Estimates, from a fitted model

Each compound, then its ML-estimated Poisson's ratio ν
Au45K3Zr2 0.39
LiN 0.23
LaTi2As0.9P0.1N 0.25
ScCu0.5Au1.5 0.32
Ti2AlC0.1N0.9 0.20
Y0.79Ca0.21FeO3 (Pnma) 0.29
GaRh3P6 0.27
La2Ti2.871Hf0.06 0.32
Tb2Mg17 0.23
FeRhPd 0.33
Rb2Tm7 0.25
Ba0.92Ni4P6.17Si5.83 0.24
LuI2.92Cl0.08 (R-3) 0.25
Zr2.42Gd2Pb0.58 0.29
CCl2 0.29
SbFe 0.22
NdAl2Pb2 0.31
Zr15Ti6Ge6N13 0.25
RbCl0.9Br0.1 0.29